Surrogate-model predictions

Pm-3m Ba3SnO(110) on P63/mmc V2AlC(0001) was studied in surrogate r2SCAN+rVV10, where its work of separation equals 1.34 J/m².